ML estimates for known or invented materials

When C10H10Br8N2Si (P2_1) is calculated with ML-r²SCAN+rVV10, the S-wave velocity VS is 1.41 km s⁻¹.

When Al11Ru4 (Fm-3m) is calculated with ML-r²SCAN, the mean sound velocity vm is 3.90 km s⁻¹.

We ran ML-r²SCAN on Mg2Pd6BP (P-1) and found that its Im(ε) at 633 nm is 17.2.

When Ga7Te10(01-12) (R32) with a Sc2C(0001) (P-3m1) overlayer is calculated with ML-r²SCAN+rVV10 with HSE06 band edges (remark: this method failed a lab check), the hole injection barrier is 0.83 eV.

When Ag4Au3 (Immm) is calculated with ML-r²SCAN, the interband part of Im ε(ω) at a photon energy of 3 eV is 4.02.

We ran ML-r²SCAN+U on CaIn2Mn2O8 (Imm2) and found that its total magnetic moment per atom is 0.001 μB per atom.

When Na2CeCl6 (R-3) is calculated with ML-r²SCAN+rVV10, the energy of formation including the spin-orbit interaction is -2.26 eV per atom.

When Sc2Ti2PSb3 (P6_3/mmc) is calculated with ML-PBEsol, the DOS at the Fermi level is 0.583 per eV per atom.

When La2Ru4GaAs3 (P-4m2) is calculated with ML-r²SCAN, the unscreened free-carrier plasma energy ħω_p is 3.36 eV.

When ZrPd6Zn (P4/mmm) is calculated with ML-r²SCAN, the energy of formation including the spin-orbit interaction is -0.61 eV per atom.

We ran ML-r²SCAN with HSE06 band edges on F_O in ScNaO2 (Pnma) (in the growth that favours it most) (remark: further charges may be stable) and found that its E_form at the VBM (q = 0) is 1.60 eV.

When RhPd2Al8 (C2/m) is calculated with ML-r²SCAN, the cohesive energy of the solid is 4.42 eV per atom.

When CaPt3Sn (P4/nmm) is calculated with ML-r²SCAN, the N(EF) is 0.311 per eV per atom.

When SrF2(111) (Fm-3m) deposited on PdSe2(001) (Pbca) is calculated with ML-r²SCAN+rVV10, the interface dipole potential is -0.06 eV.

When ZrGe2O6 (C2/c) is calculated with ML-r²SCAN+U, the second-order elastic constant C44 is 48.5 GPa.

When RbIrSi (P4/nmm) is calculated with ML-r²SCAN+rVV10, the bulk modulus is 17 GPa.